Machine-learning estimates, not calculations

When Zn_Si–V_Si pair [-4] in SiC (F-43m) (3C) is calculated with ML-r2SCAN, the migration energy is 3.94 eV.